Approximate values: calculated results with some random noise added.

In the case of cobalt interstitial migration in SrTiO₃ (I4/mcm, #140, tetragonal, 2+ charge state, unpaired electrons: 1) (remark: The search reached its limit of time before it had tried every likely hop, so a lower path is likelier than usual; If the spin changes on the way, to 3 unpaired electrons, the barrier in r2SCAN could be as low as 1.56 eV; If the spin changes on the way, to 3 unpaired electrons, the barrier in HSE06 could be as low as 1.48 eV), the E_m (3D) from approximate HSE06 is 1.70 eV.
Method: approximate r2SCAN; property: ΔE_m ([1 1 0] direction); structure: B migration by the vacancy mechanism in TiSi2 (Fddd, C54, on Si's site, paired with a vacancy of Si); value: about 0.96 eV.
Estimated energy barrier for migration within the (0 0 1) plane for molybdenum interstitial migration in WS₂ (P6₃/mmc, #194, bulk 2H, 1+ charge state, unpaired electrons: 5) (remark: r2SCAN's barrier changed by -0.10 eV from the smaller supercell to the larger, so it may not be converged in the cell's size) (approximate HSE06): 0.4 eV.
In the approximate HSE06 description of N migration by the interstitial mechanism in HfZrO4 (Pc, ordered ferroelectric, charge -3), the ΔE_m ([1 0 0] direction) is 1.7 eV.
Our approximate r2SCAN estimate of the E_m (3D) for manganese interstitial migration in In₂O₃ (Ia3̄, #206, bixbyite, 3+ charge state, unpaired electrons: 4) (remark: r2SCAN's barrier changed by +0.40 eV from the smaller supercell to the larger, so it may not be converged in the cell's size) is 1.12 eV.
For a system consisting of the scandium–vacancy pair moving on the aluminum sublattice in AlN (P6₃mc, #186, wurtzite, 3- charge state), the approximate r2SCAN energy barrier for migration within the (0 0 1) plane is 2.8 eV.
Density functional theory with approximate HSE06 puts the E_m (3D) for manganese interstitial migration in GaSb (F4̄3m, #216, zinc-blende, 2+ charge state, unpaired electrons: 5) at about 0.2 eV.
The E_m (3D) that approximate r2SCAN assigns to the gallium–vacancy pair moving on the ruthenium sublattice in Ru (P6₃/mmc, #194, hcp) is about 2.08 eV.
The predicted E_m (3D) for tungsten interstitial migration in ZnTe (F4̄3m, #216, zinc-blende, neutral charge state, unpaired electrons: 4) (remark: The search reached its limit of time before it had tried every likely hop, so a lower path is likelier than usual), using approximate HSE06, is 0.98 eV.
Checked the approximate HSE06 E_m (3D) for Pd migration by the interstitial mechanism in Sc2O3 (Ia-3, bixbyite, charge +2, unpaired electrons: 2) (remark: If the spin changes on the way, to 0 unpaired electrons, the barrier in r2SCAN could be as low as 1.37 eV; If the spin changes on the way, to 0 unpaired electrons, the barrier in HSE06 could be as low as 1.28 eV) and got 1.74 eV.
In the case of the tungsten–vacancy pair moving on the titanium sublattice in TiSi₂ (Fddd, #70, C54) (remark: In r2SCAN the search met a form with two or more host atoms on other elements' sites, 1.3 eV under the path's top), the E_m (3D) from approximate r2SCAN is 5.16 eV.
Going by approximate r2SCAN, the energy barrier for migration within the (0 0 1) plane for indium interstitial migration in SiC (P6₃mc, #186, 4H, 1+ charge state) should be about 3.34 eV.
Using approximate r2SCAN, we find that the E_m (3D) for vanadium migration by the vacancy mechanism in Cu (Fm-3m, fcc, on Cu's site, paired with a vacancy of Cu) is about 1.11 eV.
The entry for boron interstitial migration in TiC (Fm3̄m, #225, rock-salt) records the approximate r2SCAN E_m (3D) as 1.23 eV.
Approximate r2SCAN E_m (3D) for nitrogen interstitial migration in CdTe (F4̄3m, #216, zinc-blende, 1+ charge state, unpaired electrons: 2): 0.51 eV.
